Estimates for ideal, clean interfaces

KI (100)/CaF2 (110) stack; surrogate r2SCAN+rVV10; work per unit area to separate the interface into two free surfaces: 0.28 J/m²
Pm-3m TmAu(100) on Fd-3m Bi2Ru2O7(100); surrogate r2SCAN+rVV10; work per unit area to separate the interface into two free surfaces: 4.47 J/m²